Calculated results with some random noise added

| Crystal | Space group | System | Method | Remark | Result |
|---|---|---|---|---|---|
| diamond-cubic Ge | Fd-3m | nearest-neighbour configuration of the As_Ge substitutional defect and one B atom in place of a host Ge atom | approximate HSE06 | - | binding energy (positive if they attract) (between neutral defects) 1.09 eV |
| wurtzite AlN | - | Ga substituting for Al paired with a Zn atom occupying an Al site | approximate HSE06 | - | pair binding energy for a Fermi level at the conduction band's bottom -0.03 eV |
| 4H-SiC | - | P replacing a Si atom beside Cl on the C site | approximate HSE06 | - | thermodynamic +2/+1 level above the valence band 2.22 eV |
| HfZrO4 | Pc | one Sr atom in place of a host Hf atom as a nearest neighbour of the Sr_Hf substitutional defect, an ordered alloy | approximate HSE06 | Sr_Hf–Sr_Hf(-4) can rearrange into a lower defect | pair binding energy (Sr_Hf(-2) + Sr_Hf(-2) → Sr_Hf–Sr_Hf(-4)) -0.88 eV |